{"formula": "As3Be2Ge2Sb", "sg": "C2", "xc": "ML-HSE06 with spin-orbit coupling", "estimated band gap [eV]": 0.86}
{"formula": "CMg2O4", "sg": "P-3m1", "case": "C-site Al, in the growth regime where the defect forms most readily", "xc": "ML-r2SCAN with HSE06 band edges", "remark": "further charges may be stable", "defect formation energy with E_F halfway between the VBM and CBM [eV]": 1.82}
{"formula": "lanthanum tantalum aluminum oxide glass (Ta/(La+Ta+Al) = 0.35, Al/(La+Ta+Al) = 0.07)", "xc": "ML-r2SCAN", "remark": "a learned potential made the glass", "DC dielectric constant": 21.6}
{"formula": "Sr0.5Ca0.5SnO3/K0.5Ag0.5TaO3 on SrTiO3(001)", "xc": "an ML model of a dielectric-dependent hybrid+SOC", "remark": "this method failed a lab check", "valence band offset of Sr0.5Ca0.5SnO3 with respect to K0.5Ag0.5TaO3 [eV]": -0.94}
{"formula": "amorphous Cu0.7Ga0.3O0.99N0.11/GaN interface", "xc": "ML-r2SCAN with hybrid band edges", "remark": "a learned potential made the glass; this method failed a lab check", "conduction band offset of Cu0.7Ga0.3O0.99N0.11 with respect to GaN [eV]": 0.23}
{"formula": "Bi2Te3 monolayer in contact with TiS2", "xc": "ML-r2SCAN+rVV10", "W_ad (unrelaxed) [J/m²]": 0.26}
{"formula": "As2LaO6Rb3", "sg": "P-3m1", "case": "As-site Hf", "xc": "an ML model of the study of a defect (r2SCAN, against HSE06's band edges)", "remark": "further charges may be stable", "defect formation energy for a midgap Fermi level, minimized over the allowed atomic chemical potentials [eV]": 2.62}
{"formula": "CaF2(111) (Fm-3m)/AlInP2(112) (P-4m2) [zincblende (110)] heterointerface, fit 2", "xc": "ML-r2SCAN+rVV10 with HSE06 band edges", "valence band offset of CaF2 with respect to AlInP2 [eV]": -5.35}
{"formula": "Br4Cs2Cu", "sg": "Pnma", "xc": "ML-r2SCAN+U+rVV10", "m_h* [m_e]": 3.18}
{"formula": "In7Mo8O28W", "sg": "C2", "xc": "ML-r2SCAN+U", "estimated band gap [eV]": 0.83}
{"formula": "O in Ru at 500 K", "xc": "ML-r2SCAN", "grain-boundary segregation free energy ΔG_seg [eV]": -1.48}
{"formula": "K4Ni3O6(01-1) slab", "sg": "P1", "xc": "ML-r2SCAN", "VBM depth below vacuum [eV]": 2.67}